# Neural-network predictions for known or invented materials (not simulated directly)

Mg6Si5Bi (C2/m) was studied in ML-r²SCAN, where its minimum plasma frequency equals 2.75 eV.